ML-r2SCAN gives the (100) surface plane of W2B (tungsten hemiboride) (space group I4/mcm, #140) an E_vac − E_F of 4.62 eV.
ML-r2SCAN predicts that Pa3V15Pb2O34 (space group P-4) has a m_h of 11.7 m0.